formula, space group, method, atomisation energy per atom [eV/atom]
Zn2MnV, "Fm-3m, cubic", ML-r²SCAN, 2.86
ZrLa2O5, "Pbam, orthorhombic", ML-r²SCAN, 7.19
MgTi2SnN, P4/mmm, ML-r²SCAN+rVV10, 4.85
Fr6La3Ag2F19, P2/c, ML-r²SCAN, 4.52
Fe6AlTe3, Cmcm, ML-r²SCAN, 3.87
Al4Zn3Ga2Ge3Sb12, Fdd2, ML-r²SCAN, 2.94
C4H12F6Sb10Si, P-1, ML-r²SCAN+rVV10, 3.58
PaTe2, "P-3m1, trigonal", ML-r²SCAN+rVV10, 4.92
AgInSr, "P-62m, hexagonal", ML-r²SCAN, 2.73
PaBaRb6KS10, "Amm2, orthorhombic", ML-r²SCAN+rVV10, 3.85
Li3La8AgNb4O24, P-1, ML-r²SCAN, 6.54
SnZnAsP, "I212121, orthorhombic", ML-r²SCAN, 2.99
Cd2Na2SeSO2, "Cc, monoclinic", ML-r²SCAN+rVV10, 3.18
ScCs3Te4, "Pnma, orthorhombic", ML-r²SCAN+rVV10, 3.32
Co2FeTiY2Si4, "P-4m2, tetragonal", ML-r²SCAN, 5.27
Ca3PdAl3Si2, P-62m, ML-r²SCAN, 4.03
Re2W3B4C3, "P3m1, trigonal", ML-r²SCAN, 7.45
NaCo7Ag2C9, P1, ML-r²SCAN, 5.43
Sr5TeS4, I4/mmm, ML-r²SCAN, 4.64
B4SbP3, "Cc, monoclinic", ML-r²SCAN, 4.86
ZnHfErSi2, "Cmcm, orthorhombic", ML-r²SCAN, 4.96
La3Zr2In4Fe9Sn2, C2, ML-r²SCAN, 4.25
Ti2SrBa2, "P63/mmc, hexagonal", ML-r²SCAN, 2.81
Y2Ho6Si3Br6Cl4, P-1, ML-r²SCAN, 4.69